Values estimated by a neural network for possibly hypothetical materials (not calculations):

At the ML-r²SCAN level, Dy₃Mg₃Ta₂Pt₁₇ (space group P6̄2m, No. 189) shows a shear modulus μ of 75 GPa.